# Surrogate-model predictions for known or invented materials (not first-principles results)

Sr4SbAsO (I4mm, tetragonal), V_{O} defect, Δμ at the growth limit of lowest defect ΔHf by ML-r²SCAN+rVV10 with HSE06 band edges (remark: further charges may be stable) -> formation energy with Fermi level in mid gap 0.08 eV